ML estimates for real and hypothetical materials.

* Ca4VZnInRu4 (Fdd2): ML-DFT-r2SCAN density of electronic states at ε_F 0.59 per eV per atom
* Cr3SnS8 (C2): ML-DFT-r2SCAN density of electronic states at ε_F 0.36 per eV per atom
* Cu3Cd2Ga (P6_3/mmc): ML-DFT-r2SCAN density of electronic states at ε_F 0.22 per eV per atom
* MgZnGa6 (Amm2): ML-DFT-r2SCAN density of electronic states at ε_F 0.34 per eV per atom
* Ce2RhSi3 (P6/mmm): ML-DFT-r2SCAN density of electronic states at ε_F 0.9 per eV per atom
* Y3Mn2Cu7 (R-3m): ML-DFT-r2SCAN density of electronic states at ε_F 0.60 per eV per atom
* Lu2RuTcP2O2 (P-4m2): ML-DFT-r2SCAN density of electronic states at ε_F 0.26 per eV per atom
* Mg4Au (Fdd2): ML-DFT-r2SCAN density of electronic states at ε_F 0.31 per eV per atom
* WPt2Pd (P4/mmm): ML-DFT-r2SCAN density of electronic states at ε_F 0.8 per eV per atom
* Ba2PdSn6 (P-3m1): ML-DFT-r2SCAN density of electronic states at ε_F 0.38 per eV per atom
* HfGa2Pt2Rh3O14 (P3m1): ML-DFT-r2SCAN density of electronic states at ε_F 0.23 per eV per atom
* Ti6Nb5Pt (Immm): ML-DFT-r2SCAN density of electronic states at ε_F 1.4 per eV per atom